Machine-learning estimates for real and hypothetical materials:

According to ML-r2SCAN+rVV10, a neutral I monovacancy (VI) in AcIn₂CsI₆ (space group R3) (I-rich) has a formation energy of 2.9 eV. At the ML-r2SCAN level, a neutral O monovacancy (VO) in Pd₃Fe₄InO₈ (space group R3̄m) (O-rich) shows a formation energy of 3.4 eV. According to ML-r2SCAN+U, a neutral O monovacancy (VO) in KCu₂Sb₂Mo₂O₁₅ (space group P4₂nm) (O-rich) has a formation energy of -0.2 eV. At the ML-r2SCAN level, a neutral Se monovacancy (VSe) in Pd₃AgSe₄ (space group P4₂/m) (Se-rich) shows a formation energy of 2.3 eV. According to ML-r2SCAN, a neutral Y monovacancy (VY) in NbY₃O₇ (space group P1̄) (Y-rich) has a formation energy of 12.8 eV. According to ML-r2SCAN, a neutral As monovacancy (v_As) in VZn₃As₃ (space group P6̄m2) (As-rich) has a formation energy of 1.6 eV. At the ML-r2SCAN level, a neutral O monovacancy (VO) in Lu₂GdH₃O₃ (space group Imm2) (O-rich) shows a formation energy of 6.5 eV. At the ML-r2SCAN level, a neutral O vacancy in CoO2 (space group Fm-3m) (O-rich) shows a formation energy of 1.4 eV. According to ML-r2SCAN, a neutral Mo monovacancy (VMo) in MoW₅Nb₄ (space group P4/mmm) (Mo-rich) has a formation energy of 3.6 eV. At the ML-r2SCAN level, a neutral In monovacancy (VIn) in InGeS (space group R3̄m) (In-rich) shows a formation energy of 2.8 eV. According to ML-r2SCAN, a neutral Ni monovacancy (VNi) in GaNi₅Mg₂ (space group Pbam) (Ni-rich) has a formation energy of 0.8 eV. At the ML-r2SCAN level, a neutral Cu monovacancy (VCu) in Cu₄RbS₃ (space group P4/mmm) (Cu-rich) shows a formation energy of 0.2 eV. At the ML-r2SCAN+U level, a neutral O vacancy in CsNi(CO3)2 (space group C2/c) (O-rich) shows a formation energy of 0.9 eV. According to ML-r2SCAN, a neutral Se monovacancy (VSe) in CuRb₂PSe₄ (space group I4̄) (Se-rich) has a formation energy of 1.3 eV. According to ML-r2SCAN+rVV10, a neutral Al vacancy in AgHg2AlTe4 (space group I-4) (Al-rich) has a formation energy of 2.6 eV. At the ML-r2SCAN level, a neutral N monovacancy (VN) in TiAl₂MgN₄ (space group Pc) (N-rich) shows a formation energy of 4.9 eV. At the ML-r2SCAN+rVV10 level, a neutral Hg monovacancy (VHg) in HgTeS₃ (space group P2₁) (Hg-rich) shows a formation energy of 1.8 eV. At the ML-r2SCAN level, a neutral K vacancy in KLaP2S6 (space group P21/c) (K-rich) shows a formation energy of 4.7 eV. At the ML-r2SCAN+rVV10 level, a neutral Te monovacancy (VTe) in GdLiTe₂ (space group P3m1) (Te-rich) shows a formation energy of 4.0 eV. According to ML-r2SCAN, a neutral S monovacancy (VS) in MoCuTeS (space group Cc) (S-rich) has a formation energy of 3.3 eV. According to ML-r2SCAN, a neutral Mg vacancy in Mg3V2O8 (space group Cmce) (Mg-rich) has a formation energy of 9.6 eV. At the ML-r2SCAN level, a neutral Rh vacancy in Os3Rh (space group P-6m2) (Rh-rich) shows a formation energy of 2.4 eV. At the ML-r2SCAN level, a neutral La monovacancy (VLa) in InPdLa (space group Pnma) (La-rich) shows a formation energy of 2.9 eV. At the ML-r2SCAN level, a neutral As monovacancy (VAs) in Ti₂LaAs₂ (space group Immm) (As-rich) shows a formation energy of 4.4 eV.